Estimates for ideal, clean interfaces

* I4/mmm In(001) on Fm-3m Pt(100): ML-predicted r2SCAN+rVV10 work of separation 3.82 J/m²
* P63/mmc Cr2AlC(0001) on P63/mmc Dy(10-10): ML-predicted r2SCAN+rVV10 work of separation 3.38 J/m²
* cubic HoTl(100) covered by TaN(10-10) (P-6m2): ML-predicted r2SCAN+rVV10 work of separation 3.03 J/m²
* Sr(001) on top of Ni2Si(101) (Co2Si type): ML-predicted r2SCAN+rVV10 (remark: this method has passed no lab check, and failed one on pairs that react) work of separation 2.1 J/m²
* MgCu2-type ZrW2(110) covered by TiSi2(010) (Cmcm): ML-predicted r2SCAN+rVV10 work of separation 4.72 J/m²
* orthorhombic InPO4(001) covered by ilmenite-type CaSnO3(10-14): ML-predicted r2SCAN+rVV10 work of separation 1.7 J/m²
* Ta(110) on top of B-terminated W2B(001) (CuAl2 type): ML-predicted r2SCAN+rVV10 (remark: this method has passed no lab check, and failed one on pairs that react) work of separation 5.5 J/m²
* P4/mmm PdHg(101) on P4/nmm SrHCl(001): ML-predicted r2SCAN+rVV10 (remark: this method failed a lab check: work of separation) work of separation 0.35 J/m²
* body-centered cubic Li(110) covered by D03 LaMg3(110): ML-predicted r2SCAN+rVV10 work of separation 1.28 J/m²
* tetragonal Hf2Ge(211) covered by monoclinic Pt6Si5(001): ML-predicted r2SCAN+rVV10 work of separation 3.52 J/m²
* orthorhombic YAlO3(001) covered by rhombohedral Ti5Al2C3(0001): ML-predicted r2SCAN+rVV10 (remark: this method failed a lab check: work of separation) work of separation 2.5 J/m²
* R-3m YOF(0001) on I4/mmm Na4OI2(001): ML-predicted r2SCAN+rVV10 work of separation 0.18 J/m²
* rhombohedral LaAlO3(11-20) covered by tetragonal Pd4S(110): ML-predicted r2SCAN+rVV10 (remark: this method failed a lab check: work of separation) work of separation 1.71 J/m²
* cubic LaPt2(100) covered by tetragonal WB(001): ML-predicted r2SCAN+rVV10 work of separation 3.13 J/m²
* α-GaF3(01-12) covered by B35 CoSn(20-21): ML-predicted r2SCAN+rVV10 (remark: this method failed a lab check: work of separation) work of separation 0.59 J/m²
* cubic HfPdSn(100) covered by orthorhombic Nb2B3(010): ML-predicted r2SCAN+rVV10 (remark: this method failed a lab check: work of separation) work of separation 3.1 J/m²